Estimates for ideal, clean interfaces

[ML-predicted r2SCAN+rVV10] tetragonal LaCuOS(102) on a tetragonal PbTiO3(100) substrate: work of separation = 1.5 J/m2
[ML-predicted r2SCAN+rVV10] tetragonal FePd(001) on a kesterite-type Cu2ZnGeTe4(001) substrate (remark: this method failed a lab check: work of separation): work of separation = 2.4 J/m2
[ML-predicted r2SCAN+rVV10] Fd-3m Bi2Ir2O7(100) on Fm-3m HfC(100): work of separation = 1.8 J/m2
[ML-predicted r2SCAN+rVV10] Fd-3m HfMo2(111) on Pnma LaGaO3(110) (remark: this method failed a lab check: work of separation): work of separation = 3.1 J/m2
[ML-predicted r2SCAN+rVV10] Pnma NdBO3(101) on Fd-3m C(100): work of separation = 0.9 J/m2
[ML-predicted r2SCAN+rVV10] cubic BaNbO3(100) on a tetragonal CaHI(001) substrate (remark: this method failed a lab check: work of separation): work of separation = 0.8 J/m2
[ML-predicted r2SCAN+rVV10] trigonal Ti3O(0001) on a CsCl-type ErMg(111) substrate: work of separation = 3.3 J/m2
[ML-predicted r2SCAN+rVV10] cubic Mo3Si(100) on a hexagonal ZrB2(10-11) substrate: work of separation = 3.7 J/m2